Properties predicted by machine learning for materials that may not exist (not first-principles results):

formula & space group & case & theory & remark & result \\
\hline
Cu$_4$Si(101) surface & Imma, orthorhombic & - & ML-r²SCAN & - & work function 4.69 eV \\
AcMg$_2$N$_4$Nb & Pmn2$_1$, orthorhombic & at 300 kelvin & ML-r²SCAN & - & lattice thermal conductivity without isotope scattering 8.2 W/(m K) \\
RbBiTe2 & R-3m & (10-17) surface, from the bulk band edges & ML-HSE & - & ionization energy 4.64 eV \\
GaPoRb$_3$S$_4$SeV & P-1, triclinic & - & ML-r²SCAN & - & r2SCAN high-frequency relative permittivity 4.32 \\
N$_2$Y$_2$Zn & P-3m1, trigonal & - & ML-r²SCAN & - & electrical resistivity at 300 K 35.6 μΩ·cm \\
film of BiFeO$_3$(11-20) on CaTe(100) & - & - & ML-r²SCAN+rVV10 with HSE06 band edges & - & barrier height for holes going from BiFeO$_3$ to CaTe -2.07 eV \\
Ge$_{23}$Sn & Pm-3n, cubic & - & ML-r²SCAN & - & plasma frequency 1.70 eV \\
NbNi$_3$O$_8$Ta & P1, triclinic & oxygen vacancy defect, under the most favorable growth conditions for the defect & ML-r²SCAN with HSE06 band edges & further charges may be stable & formation energy for E$_F$ in the middle of the band gap 1.04 eV \\
Cr3Si on AlSb(110) & - & - & ML-r²SCAN & - & energy per unit interface area 2.02 J/m^2 \\
CaMgO$_7$Si$_2$Sr & P-1, triclinic & - & ML-r²SCAN & without LO-TO splitting & highest optical phonon frequency at Γ 1041 1/cm \\
Be$_4$SmTa & P6/mmm, hexagonal & - & ML-r²SCAN & - & electrical resistivity at 300 K 28.6 μΩ·cm \\
InZrCr & Cmcm & - & ML-r²SCAN & - & G 45.5 GPa \\